Machine-learning estimates, not calculations

According to ML-predicted r2SCAN+rVV10, HfH₂(101) (I4/mmm) deposited on CuGaS₂(110) (I4̄2d) (remark: this method failed a lab check: work of separation) has a work per unit area to separate the interface into two free surfaces of 1.54 J m-2.

At the ML-predicted r2SCAN+rVV10 level, Pm-3m LuPd(110) on F-43m AlSb(110) (remark: this method failed a lab check: work of separation) shows a work per unit area to separate the interface into two free surfaces of 1.85 J m-2.